## KCdSF(110) surface in Pmma, orthorhombic
ML-DFT (r2SCAN) results
ionization energy: 4.81 eV

## InAs/InGaSb (In content 31.25%) heterostructure, (001) orientation, at the in-plane lattice constant of GaSb
ML-HSE06 + spin-orbit coupling results
remark: this method failed a lab check
valence band offset of the first layer with respect to the second layer: -0.69 eV

## Pm-3m ScAl3(110) on P21/c As2Se3(010)
ML-r2SCAN+rVV10 results
remark: this method failed a lab check
ideal work of separation (W_sep): 1.65 J/m^2

## Ca15Mg6Al20Au4 intermetallic in C2/m, monoclinic
ML-DFT (r2SCAN) results
estimated band gap: 0.00 eV

## Sr3B2O6 in I4/mmm, tetragonal, v_O⁰, O-rich
ML-DFT (r2SCAN) results
formation energy: 6.34 eV

## NaRbBeF4 (sodium rubidium beryllium fluoride) in Pnma, orthorhombic, (111) slab
ML-DFT (r2SCAN) results
ionization energy: 7.24 eV

## Zr3SnO8 in P1
ML-DFT (r2SCAN) results
remark: without LO-TO splitting
highest phonon wavenumber at q = 0 (without LO–TO splitting): 745 1/cm

## NaCoSi2MoO9(010) surface in C2/c, monoclinic, from the bulk band edges
ML-r2SCAN+U results
ionization energy: 7.40 eV

## InGaAs (In content 81.25%)/In0.125Al0.625Ga0.25Sb heterostructure, (001) orientation, at the in-plane lattice constant of GaSb
ML-HSE06 + spin-orbit coupling results
remark: this method failed a lab check
valence band offset of the first layer with respect to the second layer: -0.32 eV

## ZrSc4Ta3Ru9 intermetallic in I4/m, tetragonal
ML-DFT (r2SCAN) results
electron-phonon resistivity at 300 K: 5.1 μΩ-cm

## BiAl0.75Sc0.25O3/CaSnO3 on LSAT(001)
an ML model of a dielectric-dependent hybrid + spin-orbit coupling results
remark: this method failed a lab check
valence band offset of the first layer with respect to the second layer: 1.57 eV

## amorphous Fe–Co–B (83 at.% Fe, 9 at.% Co and 8 at.% B)
ML-DFT (r2SCAN) results
remark: a learned potential made the glass
density: 7.62 g/cm³

## Sn in I41/amd, tetragonal, Al at infinite dilution
ML-DFT (r2SCAN) results
heat of solution ΔH_sol from the pure element: 0.38 eV

## Cs2OsO3 in P63/mmc
ML-r2SCAN+rVV10 and HSE06 results
static dielectric constant ε0: 7.1

## Mg9Be3P2N6 in Fmmm, orthorhombic
ML-DFT (r2SCAN) results
mean κ_lat at 300 K with no phonon–isotope scattering (r2SCAN phonon BTE): 6.7 W m-1 K-1

## CoSi2 contact on BAs(001)
ML-DFT (r2SCAN) results
interface energy per unit area: 1.48 J/m^2